# Predictions of a model fitted to DFT for possibly hypothetical materials (not simulated directly)

Within ML-HSE06, Zr3CuS2O6 (P-1, triclinic) is found to have an estimated bandgap of 1.17 eV.
CrMnAsF (C2) was studied in ML-HSE06, where its estimated bandgap equals 0.05 eV.
Within ML-HSE06, Pr3LuNbSb3O12 (I-4m2, tetragonal) (remark: 4f levels left out) is found to have an estimated bandgap of 0.47 eV.
Ti2Pt2SnGe (Pm, monoclinic) was studied in ML-HSE06, where its estimated bandgap equals 1.39 eV.
Bi5B6As5W2 (C2, monoclinic) was studied in ML-DD-r2SCANH with spin-orbit coupling, where its estimated bandgap equals 0.47 eV.
Within ML-HSE06, C36H30Cl4O2P2Mn (P-1, triclinic) is found to have an estimated bandgap of 3.59 eV.
LaGaAs2 (Pnma, orthorhombic) was studied in ML-HSE06, where its estimated bandgap equals 0.00 eV.
Within ML-HSE06, C11H9F3N2O3 (C2/c, monoclinic) is found to have an estimated bandgap of 4.12 eV.
NaAgFe2Cl8 (C2/m, monoclinic) was studied in ML-HSE06, where its estimated bandgap equals 2.62 eV.
Within ML-HSEsol, Fr2TeS2 (P-1) is found to have an estimated bandgap of 2.02 eV.
Within ML-HSE06, Cs4ScI6Br (P63mc, hexagonal) is found to have an estimated bandgap of 3.92 eV.
NaCrTiO4 (Pmc21, orthorhombic) was studied in ML-HSE06, where its estimated bandgap equals 3.28 eV.